## HfCu2As in Fm-3m, Hf_As–As_Hf double antisite, charge: 0
ML-r2SCAN meta-GGA results
energy cost of swapping two nearby atoms: 1.60 eV

## Nd3GaO6 in Cmc21, Ga and Nd on each other's sites, charge: 0
ML-r2SCAN meta-GGA results
energy cost of swapping two nearby atoms: 2.95 eV

## GaAlN2 in Pmn21, N_Ga–Ga_N double antisite, charge: 0
ML-r2SCAN meta-GGA results
energy cost of swapping two nearby atoms: 11.62 eV

## NbSnBaKO6 in F-43m, K_O–O_K double antisite, charge: 0
ML-r2SCAN meta-GGA results
energy cost of swapping two nearby atoms: 8.69 eV

## Zn2Hf in P6/mmm, Hf_Zn–Zn_Hf double antisite, charge: 0
ML-r2SCAN meta-GGA results
energy cost of swapping two nearby atoms: 2.56 eV

## Cd5SeS4 in I-4, Cd_Se–Se_Cd double antisite, charge: 0
ML-r2SCAN+rVV10 results
energy cost of swapping two nearby atoms: 4.59 eV

## NiMgY2O6 in P21/c, Ni_Y–Y_Ni double antisite, charge: 0
ML-r2SCAN meta-GGA results
energy cost of swapping two nearby atoms: 3.60 eV

## GaTi2N MAX phase, Ga_Ti–Ti_Ga double antisite, charge: 0
ML-r2SCAN meta-GGA results
energy cost of swapping two nearby atoms: 4.03 eV

## IrAl8ZrYb3C11 in P4/mmm, Zr_C–C_Zr double antisite, charge: 0
ML-r2SCAN meta-GGA results
energy cost of swapping two nearby atoms: 5.02 eV

## Sn3ZnLa4 in I4/mmm, Sn_Zn–Zn_Sn double antisite, charge: 0
ML-r2SCAN meta-GGA results
energy cost of swapping two nearby atoms: 0.22 eV

## Be3Si2B6O16 in P-1, B_Si–Si_B double antisite, charge: 0
ML-r2SCAN meta-GGA results
energy cost of swapping two nearby atoms: 0.95 eV

## Cd7HgTe8 in F-43m, Cd_Hg–Hg_Cd double antisite, charge: 0
ML-r2SCAN+rVV10 results
energy cost of swapping two nearby atoms: -0.04 eV

## Bi2Sn2Te5 in P-3m1, Sn_Bi–Bi_Sn double antisite, charge: 0
ML-r2SCAN+rVV10 results
energy cost of swapping two nearby atoms: 0.12 eV

## GaFe3 in P63/mmc, Fe_Ga–Ga_Fe double antisite, charge: 0
ML-r2SCAN meta-GGA results
energy cost of swapping two nearby atoms: 1.22 eV

## Lu6Ge4S17 in P2/c, Ge_Lu–Lu_Ge double antisite, charge: 0
ML-r2SCAN meta-GGA results
energy cost of swapping two nearby atoms: 1.72 eV

## ZrTe3O in Pnma, Zr_Te–Te_Zr double antisite, charge: 0
ML-r2SCAN meta-GGA results
energy cost of swapping two nearby atoms: 4.71 eV

## cubic Pt3Al, Pt_Al–Al_Pt double antisite, charge: 0
ML-r2SCAN meta-GGA results
energy cost of swapping two nearby atoms: 1.82 eV

## Cu2SnLa in P63/mmc, Cu_Sn–Sn_Cu double antisite, charge: 0
ML-r2SCAN meta-GGA results
energy cost of swapping two nearby atoms: 1.32 eV

## AgSrP in P-62m, Ag_Sr–Sr_Ag double antisite, charge: 0
ML-r2SCAN meta-GGA results
energy cost of swapping two nearby atoms: 2.42 eV

## Y4FeAu2S10 in Pbcm, Y and Au on each other's sites, charge: 0
ML-r2SCAN meta-GGA results
energy cost of swapping two nearby atoms: 1.90 eV

## Rh10Cu5Ga3Mg2 in P4/mmm, Rh_Ga–Ga_Rh double antisite, charge: 0
ML-r2SCAN meta-GGA results
energy cost of swapping two nearby atoms: 0.40 eV

## Mg2AlAs4Pd4 in Pmmn, As_Pd–Pd_As double antisite, charge: 0
ML-r2SCAN meta-GGA results
energy cost of swapping two nearby atoms: 1.33 eV

## Cu27Se20 in P-4, Cu_Se–Se_Cu double antisite, charge: 0
ML-r2SCAN meta-GGA results
energy cost of swapping two nearby atoms: 2.19 eV

## Ag2IrLa3 in Cmmm, Ir_Ag–Ag_Ir double antisite, charge: 0
ML-r2SCAN meta-GGA results
energy cost of swapping two nearby atoms: 0.28 eV

## Ti3LaSn2O9 in Cmmm, Sn_La–La_Sn double antisite, charge: 0
ML-r2SCAN+U results
energy cost of swapping two nearby atoms: 1.19 eV

## Al2Mn5P2C3 in C2/m, Mn_P–P_Mn double antisite, charge: 0
ML-r2SCAN meta-GGA results
energy cost of swapping two nearby atoms: 2.82 eV

## VHO2 in R-3m, single H ↔ V site swap, charge: 0
ML-r2SCAN+U results
energy cost of swapping two nearby atoms: 3.28 eV

## Zr2Ti2ZnMo2Pt in P-42m, Pt and Mo on each other's sites, charge: 0
ML-r2SCAN meta-GGA results
energy cost of swapping two nearby atoms: 0.36 eV

## Au2SnC8N8 in I4/mcm, Au_Sn–Sn_Au double antisite, charge: 0
ML-r2SCAN meta-GGA results
energy cost of swapping two nearby atoms: 2.40 eV

## CuPd6Sb in P4/mmm, Cu_Pd–Pd_Cu double antisite, charge: 0
ML-r2SCAN meta-GGA results
energy cost of swapping two nearby atoms: 0.03 eV

## Zr3SiB2 in Immm, Si_B–B_Si double antisite, charge: 0
ML-r2SCAN meta-GGA results
energy cost of swapping two nearby atoms: 1.45 eV

## WTa6N7 in P-6, Ta_W–W_Ta double antisite, charge: 0
ML-r2SCAN meta-GGA results
energy cost of swapping two nearby atoms: -0.01 eV